Within ML-DFT-r2SCAN, monoclinic Cs2SiB4O9 [C2] is found to have an isotopically pure average lattice thermal conductivity at 300 K (r2SCAN, BTE) of 1.33 W/mK. monoclinic CaMg3GeN4 [Cm] was studied in ML-DFT-r2SCAN, where its isotopically pure average lattice thermal conductivity at 300 K (r2SCAN, BTE) equals 9.8 W/mK. Sr(AsF6)F [P-1] (at 300 K) was studied in ML-DFT-r2SCAN, where its isotopically pure lattice thermal conductivity equals 0.91 W/mK. Within ML-DFT-r2SCAN, tetragonal Be3SiAs2Te2 [P-4m2] (temperature: 300) is found to have an isotopically pure average lattice thermal conductivity at 300 K (r2SCAN, BTE) of 83 W/mK. olivine-type Ca2SiSe4 was studied in ML-r²SCAN+rVV10, where its isotopically pure average lattice thermal conductivity at 300 K (r2SCAN, BTE) equals 2.51 W/mK. monoclinic Ga4SiO8 [C2/c] (at 300 K) was studied in ML-DFT-r2SCAN, where its isotopically pure lattice thermal conductivity equals 10.4 W/mK. monoclinic Cs3NaW2S9 [C2/c] was studied in ML-r²SCAN+rVV10, where its isotopically pure average lattice thermal conductivity at 300 K (r2SCAN, BTE) equals 0.47 W/mK. PbGa3Te4 [R3m] was studied in ML-r²SCAN+rVV10, where its isotopically pure average lattice thermal conductivity at 300 K (r2SCAN, BTE) equals 2.60 W/mK. Within ML-DFT-r2SCAN, monoclinic Co2K2TeO6 [C2/m] (at 300 K) is found to have an isotopically pure lattice thermal conductivity of 5.0 W/mK. Within ML-r²SCAN+U, orthorhombic SrCrBiMo8O29 [Pna2_1] (at 300 K) is found to have an isotopically pure lattice thermal conductivity of 1.00 W/mK. Within ML-DFT-r2SCAN, tetragonal Li3B5S8(SH)2 [P4_12_12] is found to have an isotopically pure average lattice thermal conductivity at 300 K (r2SCAN, BTE) of 1.39 W/mK. trigonal Ca3Ag2Zn2P4 [P-3m1] (at 300 K) was studied in ML-r²SCAN+rVV10, where its isotopically pure lattice thermal conductivity equals 2.91 W/mK.